Neural-network predictions for possibly hypothetical materials.

Task: estimate the ML-r2SCAN meta-GGA result for C₁₃H₁₂N₄O₃S (P2₁/m, no. 11).
Answer: static permittivity 4.32

Q: What does ML-r2SCAN meta-GGA give for MgZn₃O₄ (Cmmm, no. 65)?
A: The static permittivity is 17.4.

Q: What does ML-r2SCAN+U give for KLa₂GdO₄I₂ (P4/mmm, no. 123)?
A: The static permittivity is 14.8.

Q: What does ML-r2SCAN and r2SCAN+rVV10 give for C16H38N4O4 (P-1)?
A: The static permittivity is 3.78.

Q: What does ML-r2SCAN meta-GGA give for Sr₂VO₃(PO₄) (Cm, no. 8)?
A: The static permittivity is 7.4.

Task: estimate the ML-r2SCAN meta-GGA result for MgCdGa₄As₄S₂ (P-1, no. 2).
Answer: static permittivity 12.0

Q: What does ML-r2SCANh give for AcNbO₄ (P2₁/c, no. 14)?
A: The static permittivity is 34.5.

Q: What does ML-r2SCAN+rVV10 give for P₂O₅ (phosphorus pentoxide) (C2/m, no. 12)?
A: The static permittivity is 5.70.

Task: estimate the ML-r2SCAN meta-GGA result for Mg₂Zn₄Ag₆Te₃O₁₈ (C2/m, no. 12).
Answer: static permittivity 10.5

Q: What does ML-HSE06 hybrid DFT give for Ge₂CdSiSe₃S (Cm, no. 8)?
A: The static permittivity is 13.3.

Q: What does ML-r2SCAN meta-GGA give for LaSc₆BiSe₂O₁₄ (Fmm2, no. 42)?
A: The static permittivity is 26.5.

Q: What does ML-r2SCAN meta-GGA give for Ba2HfO4 (Pbam)?
A: The static permittivity is 26.2.

Task: estimate the ML-r2SCAN and r2SCAN+rVV10 result for Cs₅Zr₂S₄Br₉ (Immm, no. 71).
Answer: static permittivity 6.32

Q: What does ML-r2SCAN meta-GGA give for Al₇InGa₂Cu₂P₁₆ (P-42m, no. 111)?
A: The static permittivity is 12.2.

Task: estimate the ML-r2SCANh result for Pb₂TiO₄ (P4₂/mbc, no. 135).
Answer: static permittivity 39.0

Q: What does ML-r2SCAN meta-GGA give for Bi₃AlO₆ (Cc, no. 9)?
A: The static permittivity is 37.8.